{"compound": "As1 Sb1 Se4 Zr2", "space_group": "P1", "method": "ML-r²SCAN+rVV10", "predicted direct band gap deformation potential ∂E_g,dir/∂ln V [eV]": 2.60}
{"compound": "Al4 Ba1 Ni2 Sc1", "space_group": "Amm2", "method": "ML-r2SCAN", "color coordinate L*": 76.1}
{"compound": "LiSnAsP2O9", "space_group": "P-1", "method": "ML-r2SCAN", "ionic permittivity": 7.2}
{"compound": "As4 Fe2 Pd2 Sr3", "space_group": "C2/m", "method": "ML-r2SCAN", "total density of states (TDOS) at E_F [per eV per atom]": 0.251}
{"compound": "Ca1 Co2 F8 Mg1", "space_group": "Cmm2", "method": "ML-r²SCAN+U", "electron mass parallel to the c-axis [m_0]": 35}
{"compound": "Ba2 Pd6 Sb1 Te1", "space_group": "C2/m", "method": "ML-r2SCAN", "DOS(E_F) [per eV per atom]": 0.329}
{"compound": "Al1 Co6 In3 Tb9", "space_group": "P4mm", "method": "ML-r2SCAN", "visible light transmittance of a 10 nm film [%]": 23.4}
{"compound": "Mg1 P2", "space_group": "P4₃2₁2", "system": "copper at an interstitial site, defect formation energy minimized over growth conditions", "method": "ML-r²SCAN with HSE06 band edges", "remark": "further charges may be stable", "formation energy in the 0 charge state with the Fermi level at the valence band maximum [eV]": 2.07}